| Compound | Symmetry | System | Theory | Remark | Defect's formation energy in mid-gap, under the growth that favours it [eV] |
|---|---|---|---|---|---|
| FIPbSeSr | P4/nmm | interstitial Li atom | an ML model of the study of a defect (r2SCAN, against HSE06's band edges) | further charges may be stable | 0.7 |
| Cu2Al2TeS3 | C2 | interstitial H | an ML model of the study of a defect (r2SCAN, against HSE06's band edges) | further charges may be stable | 1.7 |